Estimates for ideal, clean interfaces

| compound | functional | remark | work of separation [J/m²] |
|---|---|---|---|
| P63/mcm Zr5Al3C(10-10) on I4/mcm TlInTe2(110) | surrogate r²SCAN+rVV10 | this method failed a lab check: work of separation | 1.86 |
| R-3m SrSn2As2(0001) on Cmcm TaB(001) | surrogate r²SCAN+rVV10 | - | 1.88 |
| C2/m TiO(201) on Pm-3m CsAu(110) | surrogate r²SCAN+rVV10 | this method failed a lab check: work of separation | 1 |
| Cd (0001) [P6₃/mmc] on top of ZnGeP₂ (110) [I4̄2d] | surrogate r²SCAN+rVV10 | this method failed a lab check: work of separation | 0.9 |
| Fm-3m TaC(100) on Pm-3m MgAu(100) | surrogate r²SCAN+rVV10 | - | 2.78 |
| P63/mmc Zr(10-11) on P63/mmc Ho(0001) | surrogate r²SCAN+rVV10 | - | 2.82 |
| Co₂MnSi (110) [Fm3̄m] on top of CaSnO₃ (100) [Pnma] | surrogate r²SCAN+rVV10 | this method failed a lab check: work of separation | 1.95 |
| LuPd (110) [Pm3̄m] on top of NbP (101) [I4₁md] | surrogate r²SCAN+rVV10 | - | 3.12 |
| LaZn₅ (0001) [P6/mmm] on top of HfMo₂ (111) [Fd3̄m] | surrogate r²SCAN+rVV10 | - | 4.28 |
| Co (100) [Fm3̄m] on top of NbTe₂ (201̄) [C2/m] | surrogate r²SCAN+rVV10 | - | 1.47 |
| Ta₂N (101̄0) [P3̄1m] on top of Y₂C (0001) [R3̄m] | surrogate r²SCAN+rVV10 | - | 2.61 |
| I4/mmm MoSi2(001) on Pnma ThSe2(100) | surrogate r²SCAN+rVV10 | this method failed a lab check: work of separation | 0.94 |
| Pt₃Si (111̄) [C2/m] on top of LaH₂ (110) [Fm3̄m] | surrogate r²SCAN+rVV10 | - | 2.76 |
| Er (0001) [P6₃/mmc] on top of IrO₂ (101) [P4₂/mnm] | surrogate r²SCAN+rVV10 | - | 5.81 |
| Ag (100) [Fm3̄m] on top of Ta₅B₆ (010) [Cmmm] | surrogate r²SCAN+rVV10 | - | 2.84 |
| P4/mmm TiAl(101) on Pm-3m ZrRu(100) | surrogate r²SCAN+rVV10 | - | 4.64 |